Machine-learning estimates, not calculations

Hf0.5Zr0.5O2 in hafnia's polar orthorhombic form, with Hf and Zr in alternate (001) planes, complex of aluminum on the hafnium site and phosphorus in place of one hafnium atom
functional: estimated HSE06
energy released by the reaction Al_Hf(-1) + P_Hf(-1) → Al_Hf–P_Hf(-2): 0.33 eV

4H-silicon carbide in P6_3mc, interstitial Be complexed with a vanadium dopant on a Si site
functional: estimated hybrid DFT (HSE06)
binding energy Eb (p-type limit, EF = Ev, > 0 is attractive): -0.16 eV

crystalline InGaZnO4, with Ga and Zn ordered in rows, Ga on Zn's site next to Mn on In's site
functional: estimated HSE06
energy gain upon Ga_Zn(+1) + Mn_In(0) → Ga_Zn–Mn_In(+1): 0.08 eV

cubic GaAs, single F atom replacing As as a nearest neighbour of Te on the As sublattice
functional: ML-predicted HSE06
binding energy (positive if they attract) (between neutral defects): 0.59 eV

CuAu-type InGaAs2, I on the As sublattice immediately neighbouring Hf at a site normally held by Ga, an ordered alloy
functional: ML-HSE06
binding energy (positive if they attract) (Hf_Ga(+1) + I_As(+2) + 2 e⁻ → Hf_Ga–I_As(+1)): -0.22 eV

β-Ga2O3 in C2/m, Co_i-Li_i complex
functional: ML-HSE06
binding energy (positive if they attract) (Co_i(+1) + Li_i(+1) → Co_i–Li_i(+2)): -0.28 eV

m-ZrO2, N_i interstitial beside P at a Zr site
functional: estimated HSE06
complex binding energy for total charge -3: 0.72 eV

zinc-blende InP in F-43m, Sr_In substitutional defect and Mg occupying one In site on neighbouring sites
functional: surrogate HSE06
association energy for Mg_In(-1) + Sr_In(+1) → Mg_In–Sr_In(0): 0.44 eV

CaF2 in Fm-3m, Ca vacancy beside a S atom occupying a F site
functional: estimated HSE06
binding energy (Fermi level at the conduction band's bottom): -0.2 eV

wurtzite GaN in P63mc, Fe_Ga-Cu_i pair
functional: ML-estimated HSE06
complex binding energy with E_F at the conduction band's bottom: 1.1 eV

monoclinic HfO2, N_O-Sn_Hf pair
functional: estimated HSE06
binding energy for E_F pinned at mid-gap: 0.3 eV

hexagonal La2O3 in P-3m1, one O atom in place of a host La atom adjacent to Mg occupying one La site
functional: surrogate HSE06
complex binding energy, Mg_La(0) + O_La(+3) → Mg_La–O_La(+3): 0.77 eV

bixbyite In2O3 in Ia-3, Lu_In substitutional defect immediately neighbouring Ga on the In sublattice
functional: ML-predicted HSE06
binding energy (positive if they attract) (between neutral defects): 0.02 eV

wurtzite ZnO in P63mc, nearest-neighbor pair of an extra, interstitial C atom and Re at a Zn site
functional: ML-estimated HSE06
binding energy, neutral complex from neutral partners: 0.79 eV

diamond-cubic Ge in Fd-3m, one Cr atom in an interstitial position and Pd occupying one Ge site side by side
functional: ML-HSE06
pair binding energy (Pd_Ge(-2) + Cr_i(+1) → Pd_Ge–Cr_i(-1)): 1.26 eV

silicon, extra F atom between lattice sites immediately neighbouring one Fe atom in an interstitial position
functional: estimated HSE06
association energy for F_i(+1) + Fe_i(+1) → F_i–Fe_i(+2): -0.18 eV

alpha-quartz SiO2 in P3221, F at a site normally held by O adjacent to Nb at a site normally held by Si
functional: ML-HSE06
binding energy (positive if they attract) (Fermi level at mid-gap): 0.27 eV

2H-WSe2 in P63/mmc, extra, interstitial Ni atom beside In in place of one W atom
functional: ML-estimated HSE06
reaction energy gain for In_W(0) + Ni_i(+1) → In_W–Ni_i(+1): 0.51 eV

ZrSiO4 in I41/amd, Nb on the Zr site next to a vacant Zr site
functional: surrogate HSE06
pair binding energy at total charge -4: 0.19 eV

theta-Al2O3, C on O's site next to a vacancy of O
functional: ML-predicted HSE06
binding energy of the 0 complex: 1.32 eV

anatase TiO2, B on Ti's site next to interstitial Cl
functional: ML-predicted HSE06
association energy for B_Ti(-1) + Cl_i(-1) → B_Ti–Cl_i(-2): 0.75 eV

SiGe, ordered as zinc blende (the real alloy is random), nearest-neighbor pair of a Si_i interstitial and a missing Ge atom
functional: ML-estimated HSE06
binding energy (positive if they attract) (Fermi level at mid-gap): 4.05 eV

quartz-type GeO2, single F atom replacing O adjacent to S at a site normally held by O
functional: estimated HSE06
binding energy of the pair in charge state +3: -0.71 eV

cassiterite (SnO2), one In atom in place of a host Sn atom as a nearest neighbour of an interstitial Cl atom
functional: ML-HSE06
fixed-charge binding energy for In_Sn(0) + Cl_i(+2) → In_Sn–Cl_i(+2): 0.84 eV

litharge-type SnO, Ga on Sn's site next to Ti on Sn's site
functional: ML-HSE06
complex binding energy with E_F at mid-gap: -0.01 eV

wurtzite AlN, N_i defect as a nearest neighbour of Mn at a site normally held by Al
functional: ML-estimated HSE06
defect-pair binding energy for Mn_Al(-1) + N_i(-3) → Mn_Al–N_i(-4): -0.81 eV

ZnTe in F-43m, Ta-on-Zn substitution adjacent to Zr substituting for Zn
functional: ML-estimated HSE06
equilibrium binding energy at mid-gap: -0.1 eV

tetragonal SrTiO3, Cu interstitial and Ta occupying one Ti site on neighbouring sites
functional: ML-HSE06
fixed-charge binding energy (q = +2): -0.08 eV

cubic Sc$_{2}$O$_{3}$ in Ia-3, Zr atom occupying a Sc lattice site adjacent to a vanadium interstitial
functional: ML-estimated HSE06
association energy (isolated defects minus complex) for (Zr$_\text{Sc}$–vanadium$_\text{i}$)$^{4+}$ formed from Zr$_\text{Sc}^{+}$ + vanadium$_\text{i}^{3+}$: -0.67 eV

2H-WS2 in P63/mmc, complex of a Mg_W substitution and Ti at a W site
functional: estimated HSE06
fixed-charge binding energy (q = -3): -0.54 eV

C in Fd-3m, vacancy left by a missing C atom in the first coordination shell of interstitial Ni
functional: ML-predicted HSE06
energy lowering upon pairing, v_C(-1) + Ni_i(0) → v_C–Ni_i(-1): 6.17 eV